WMo₂Be₂Nd₂O₁₄ (P3₁) by ML-r²SCAN -> elastic modulus 112 GPa
CsLiIr2S4 (Cmce) by ML-rev-vdW-DF2 -> magnetic moment 0.000 μ_B/atom